Learned estimates of DFT results for possibly hypothetical materials (not calculations)

Compound & Space group & Functional & Result \\
\hline
lead titanium sulfide Pb3TiS5 & I4/mcm & ML-r2SCAN+rVV10 & hole effective mass along c 1.05 m_e \\
K2SCl2F4 & I4/mmm & ML-r2SCAN meta-GGA & predicted direct band gap 3.12 eV \\